Approximate values: calculated results with some random noise added.

The migration barrier (in all three dimensions) obtained with approximate DFT (r2SCAN) for In$_\text{i}$ diffusion in copper(I) oxide (Pn$\bar{3}$m, cuprite, +1 charge state) is 0.21 eV.
Applied to Cl migration by the vacancy mechanism in Al2O3 (R-3c, corundum, on O's site, paired with a vacancy of O, charge +3), approximate hybrid DFT (HSE06) gives the migration barrier (in all three dimensions) as about 1.93 eV.
Question: For Mg$_\text{i}$ diffusion in hafnia (P2$_{1}$/c, monoclinic, +2 charge state), what is the migration barrier (within the (-1 0 2) plane) in approximate DFT (r2SCAN)? Answer: about 2.29 eV.
Q: What is the approximate hybrid DFT (HSE06) migration barrier (in all three dimensions) for As$_\text{i}$ diffusion in STO (I4/mcm, tetragonal, +3 charge state) (remark: At the highest saddle the closed shell isn't the lowest electronic state)? A: 1.84 eV.
For Zr$_\text{i}$ diffusion in scandia (Ia$\bar{3}$, bixbyite, +2 charge state), approximate DFT (r2SCAN) gives the migration barrier (in all three dimensions) as about 1.58 eV.
We consider Ti$_\text{i}$ diffusion in tungsten diselenide (P6$_{3}$/mmc, bulk 2H, +1 charge state, unpaired electrons: 3), for which the approximate DFT (r2SCAN) migration barrier (within the (0 0 1) plane) is about 1.03 eV.
Q: What is the approximate DFT (r2SCAN) migration barrier (within the (0 0 1) plane) for interstitial vanadium diffusion in molybdenum disulphide (P6$_{3}$/mmc, bulk 2H, +2 charge state, unpaired electrons: 3) (remark: r2SCAN's barrier changed by -0.14 eV from the smaller supercell to the larger, so it may not be converged in the cell's size)? A: about 1.07 eV.
The approximate hybrid DFT (HSE06) data give the migration barrier (along [0 0 1]) for Be$_\text{i}$ diffusion in tin dioxide (P4$_{2}$/mnm, rutile, +2 charge state) as about 0.64 eV.
Density functional theory with approximate DFT (r2SCAN) puts the migration barrier (along [0 1 0]) for Zn migration by the interstitial mechanism in Al2O3 (C2/m, θ-phase, charge 0) at 0.08 eV.
The migration barrier (along [0 0 1]) that approximate hybrid DFT (HSE06) assigns to He$_\text{i}$ diffusion in tin dioxide (P4$_{2}$/mnm, rutile, neutral) is 0.48 eV.
We consider Ni$_\text{i}$ diffusion in calcium fluoride (Fm$\bar{3}$m, fluorite-type, neutral), for which the approximate DFT (r2SCAN) migration barrier (in all three dimensions) is about 0.5 eV.
Property: migration barrier (along [0 1 0]); system: H$_\text{i}$ diffusion in As$_{2}$GaIn (P$\bar{4}$m2, ordered zinc-blende, +1 charge state); approximate hybrid DFT (HSE06) value: about 0.68 eV.
For Cl migration by the interstitial mechanism in ZnTe (F-43m, zinc-blende, charge -1), we find the approximate DFT (r2SCAN) migration barrier (in all three dimensions) to be about 1.07 eV.
Turning to vacancy-mediated Cl diffusion on the O sublattice in LAO (R$\bar{3}$c, rhombohedral, +3 charge state) (remark: The guest and the vacancy have formal charges of one sign, so they may repel, and be kept together only by the definition), the approximate hybrid DFT (HSE06) migration barrier (in all three dimensions) amounts to 0.52 eV.
The migration barrier (in all three dimensions) that approximate DFT (r2SCAN) assigns to Co migration by the interstitial mechanism in In2O3 (Ia-3, bixbyite, charge +3) (remark: At the highest saddle the closed shell isn't the lowest electronic state; If the spin changes on the way, to 2 unpaired electrons, the barrier in r2SCAN in the smaller cell could be as low as 1.27 eV; If the spin changes on the way, to 4 unpaired electrons, the barrier in r2SCAN could be as low as 1.04 eV; If the spin changes on the way, to 4 unpaired electrons, the barrier in HSE06 could be as low as 0.83 eV) is 1.79 eV.
Evaluating the migration barrier (in all three dimensions) for vacancy-mediated S diffusion on the O sublattice in titanium dioxide (I4$_{1}$/amd, anatase, +2 charge state) with approximate hybrid DFT (HSE06) gives about 2.02 eV.
If you need the migration barrier (along [0 0 1]) for H migration by the interstitial mechanism in SiO2 (P3221, α-quartz, charge +1), approximate DFT (r2SCAN) gives 0.2 eV.
